Estimated by a model fitted to DFT

formula & method & remark & work of separation [J/m^2] \\
\hline
Cr$_{2}$AlC(0001)/rhombohedral Al$_{2}$O$_{3}$(0001) stack & estimated r²SCAN+rVV10 & this method failed a lab check: work of separation & 2.34 \\
Nb$_{4}$O$_{5}$(100)/HoRh(110) stack & estimated r²SCAN+rVV10 & - & 3.47 \\
I-43d Cu15Si4(100) on Pm-3m ZrRu(100) & estimated r²SCAN+rVV10 & - & 3.98 \\
Ho(10-11)/TaNi$_{2}$(112) stack & estimated r²SCAN+rVV10 & - & 3.97 \\
Ti$_{2}$O$_{3}$(0001)/BaSb$_{2}$O$_{6}$(10-11) stack & estimated r²SCAN+rVV10 & this method failed a lab check: work of separation & 2.81 \\
Nb$_{3}$B$_{2}$(110)/TaGe$_{2}$(0001) stack & estimated r²SCAN+rVV10 & - & 4.17 \\
ScSb(100)/InAs(100) stack & estimated r²SCAN+rVV10 & this method failed a lab check: work of separation & 1.23 \\
Ni(001)/rutile-structured TiO$_{2}$(101) interface & estimated r²SCAN+rVV10 & this method failed a lab check: a work of adhesion's change between two substrates & 1.72 \\
Li(110) on Ca-ended CaSnO3(010) (orthorhombic perovskite structure) & estimated r²SCAN+rVV10 & this method failed a lab check: a work of adhesion's change between two substrates & 1.13 \\
NbTe$_{2}$(20-1)/CuAu$_{3}$(111) stack & estimated r²SCAN+rVV10 & - & 0.98 \\
PdHg(110)/Cu(100) stack & estimated r²SCAN+rVV10 & - & 2.52 \\
Hf$_{3}$Ge(110)/ThTe(110) stack & estimated r²SCAN+rVV10 & - & 2.65 \\